Estimates for ideal, clean interfaces

We ran estimated r2SCAN+rVV10 on I4/mmm Ca4Bi2O(001) with a P63/mmc Ru(10-11) overlayer (remark: this method failed a lab check: work of separation) and found that its ideal work of separation (W_sep) is 1.9 J/m^2. We ran estimated r2SCAN+rVV10 on P4/nmm CaHCl(001) on P-421m BaTe3(001) and found that its ideal work of separation (W_sep) is 0.2 J/m^2. When I-42d CuAlS2(101) with a Fm-3m Pd(100) overlayer is calculated with estimated r2SCAN+rVV10 (remark: this method failed a lab check: work of separation), the ideal work of separation (W_sep) is 1.9 J/m^2. We ran estimated r2SCAN+rVV10 on a film of Ni(111) on CoSi(001) (FeSi structure) (remark: this method has passed no lab check, and failed one on pairs that react) and found that its separation work is 4 J/m^2. When Ir(111) on Sn-ended Zr2SnC(0001) (211 MAX structure) is calculated with estimated r2SCAN+rVV10 (remark: this method has passed no lab check, and failed one on pairs that react), the separation work is 3.8 J/m^2. We ran estimated r2SCAN+rVV10 on F-43m NiMnSb(111) on R-3c Al2O3(0001) (remark: this method failed a lab check: work of separation) and found that its ideal work of separation (W_sep) is 1.9 J/m^2. We ran estimated r2SCAN+rVV10 on P63/mmc V2GaC(0001) with a P63/mmc Er(0001) overlayer and found that its ideal work of separation (W_sep) is 3.6 J/m^2. When Cmcm TaB(111) with a Fm-3m Ir(111) overlayer is calculated with estimated r2SCAN+rVV10, the ideal work of separation (W_sep) is 5.4 J/m^2. We ran estimated r2SCAN+rVV10 on Fm-3m TaN(100) on F-43m InSb(100) (remark: this method failed a lab check: work of separation) and found that its ideal work of separation (W_sep) is 1.1 J/m^2. We ran estimated r2SCAN+rVV10 on I-42d ZnGeAs2(100) with an I4/mcm W2B(001) overlayer (remark: this method failed a lab check: work of separation) and found that its ideal work of separation (W_sep) is 3.2 J/m^2. We ran estimated r2SCAN+rVV10 on a film of Bi(0001) on NaF(001) (rock salt structure) (remark: this method failed a lab check: a work of adhesion's change between two substrates) and found that its separation work is 0.2 J/m^2. We ran estimated r2SCAN+rVV10 on R-3m Ba3As2O8(0001) with a Fm-3m NiSi2(111) overlayer (remark: this method failed a lab check: work of separation) and found that its ideal work of separation (W_sep) is 0.4 J/m^2. When Fm-3m K2Te(111) with a Pm-3m ScAl3(100) overlayer is calculated with estimated r2SCAN+rVV10 (remark: this method failed a lab check: work of separation), the ideal work of separation (W_sep) is 0.3 J/m^2. We ran estimated r2SCAN+rVV10 on Fddd InOF(101) with a Fm-3m TbAs(100) overlayer (remark: this method failed a lab check: work of separation) and found that its ideal work of separation (W_sep) is 1.4 J/m^2. When Pnma CoB(001) with an I4/mcm W5Si3(100) overlayer is calculated with estimated r2SCAN+rVV10, the ideal work of separation (W_sep) is 3.5 J/m^2. We ran estimated r2SCAN+rVV10 on Fd-3m ZnAl2S4(100) with an I-42m Zr3GeO8(001) overlayer and found that its ideal work of separation (W_sep) is 1.1 J/m^2.